Estimated by a model fitted to DFT

Within surrogate HSE06, Be on the Si site next to a P_C substitution in 3C-SiC [F-43m] (remark: shallow levels aren't counted) is found to have a location of ε(+1/0) above the valence band edge of 0.15 eV.